Ag1 Hf14 Mn3 Pt3 [I4/mmm] / ML-r2SCAN / absorptive part of the interband relative permittivity at 1.25 eV: 32.6
Sr2ScSi6 [P6/mmm] / ML-r2SCAN / absorptive part of the interband relative permittivity at 1.25 eV: 30.9
Co1 Pt2 Zr1 [Imma] / ML-r2SCAN / absorptive part of the interband relative permittivity at 1.25 eV: 29.9
Eu3 Ge5 [P6̄2m] / ML-r2SCAN / absorptive part of the interband relative permittivity at 1.25 eV: 19.8
Si7 Zr10 [P3̄1m] / ML-r2SCAN / absorptive part of the interband relative permittivity at 1.25 eV: 23.4
Si7Ag5Pt2O6 [P-42m] / ML-r2SCAN / absorptive part of the interband relative permittivity at 1.25 eV: 7.7
Pd13 Te3 [Fd3̄m] / ML-r2SCAN / absorptive part of the interband relative permittivity at 1.25 eV: 28.8
Ga2 Ni1 Pd3 Sc2 [P3m1] / ML-r2SCAN / absorptive part of the interband relative permittivity at 1.25 eV: 15.4
Ba2 Cu1 Sr1 [Cmcm] / ML-r2SCAN / absorptive part of the interband relative permittivity at 1.25 eV: 19.9
VNb4Cu4Si4 [I4/m] / ML-r2SCAN / absorptive part of the interband relative permittivity at 1.25 eV: 31.6
Au1 C1 La2 Pd1 [P4/mmm] / ML-r2SCAN / absorptive part of the interband relative permittivity at 1.25 eV: 13.1
La5 Ni2 Si3 [Pm] / ML-r2SCAN / absorptive part of the interband relative permittivity at 1.25 eV: 25.7